Surrogate-model predictions

Within surrogate DFT-HSE06, the P-Sn pair (P_N–Sn_Ga) in hexagonal GaN is found to have a pairing energy (energy cost of separating the pair) for P_N× + Sn_Ga• -> (P_N-Sn_Ga)• of -0.06 eV.
The Al-Sn pair (Al_Si–Sn_Hf) in HfSiO4 (I4_1/amd) was studied in ML-estimated DFT-HSE06, where its pairing energy (energy cost of separating the pair) for neutral defects equals 0.21 eV.
The C-Te pair (C_Al–Te_O) in θ-Al2O3 (C2/m) was studied in ML-predicted DFT-HSE06, where its pairing energy (energy cost of separating the pair) for Fermi level at the conduction band minimum equals 2.36 eV.
The Nb-Ti pair (Nb_Zr–Ti_Zr) in monoclinic ZrO2 was studied in ML-estimated DFT-HSE06, where its pairing energy (energy cost of separating the pair) for neutral defects equals 0.36 eV.
Within ML-estimated DFT-HSE06, the Be-Li pair (Be_i–Li_i) in m-HfO2 is found to have a pairing energy (energy cost of separating the pair) for Fermi level in the middle of the gap of -0.27 eV.
Within ML-estimated DFT-HSE06, the Al-Cd pair (Al_Ga–Cd_Ga) in β-Ga2O3 is found to have a pairing energy (energy cost of separating the pair) for Fermi level at the host's own trapped hole's level of 0.08 eV.
Within ML-estimated DFT-HSE06, interstitial C next to interstitial Na in diamond cubic Si (Fd-3m) is found to have a pairing energy (energy cost of separating the pair) for C_i′ + Na_i• + e⁻ -> (C_i-Na_i)′ of 1.12 eV.
Within ML-predicted DFT-HSE06, the Sr-Y pair (Sr_Y–Y_i) in C-type Y2O3 is found to have a pairing energy (energy cost of separating the pair) for neutral defects of 5.24 eV.
Within estimated DFT-HSE06, the W-Zr pair (W_B–Zr_B) in h-BN (P6_3/mmc) is found to have a pairing energy (energy cost of separating the pair) for neutral defects of 1.71 eV.
Y on Si's site next to interstitial O in 4H-SiC (P63mc) was studied in ML-estimated DFT-HSE06, where its pairing energy (energy cost of separating the pair) for Y_Si′ + O_i′′ -> (Y_Si-O_i)′′′ equals -0.08 eV.
The Fe-La pair (Fe_Zr–La_Zr) in ZrHfO4 (Pc) (an ordered alloy) was studied in estimated DFT-HSE06, where its pairing energy (energy cost of separating the pair) for Fe_Zr′′′′ + La_Zr′ -> (Fe_Zr-La_Zr)′′′′′ equals -0.24 eV.
Within ML-DFT-HSE06, the K-vacancy pair (K_Zr–V_Zr) in zircon-type ZrSiO4 is found to have a pairing energy (energy cost of separating the pair) for neutral defects of 1.48 eV.
Within surrogate DFT-HSE06, As on P's site next to Cu on In's site in zinc-blende InP (F-43m) is found to have a pairing energy (energy cost of separating the pair) for As_P× + Cu_In′ -> (As_P-Cu_In)′ of 0.29 eV.
The Al-Li pair (Al_Zn–Li_i) in zincite (ZnO) was studied in ML-estimated DFT-HSE06, where its pairing energy (energy cost of separating the pair) for Fermi level at the valence band maximum equals -0.59 eV.
The Cu-N pair (Cu_i–N_i) in zinc-blende SiGe (an ordered alloy) was studied in ML-predicted DFT-HSE06, where its pairing energy (energy cost of separating the pair) for Cu_i• + N_i× -> (Cu_i-N_i)• equals 0.58 eV.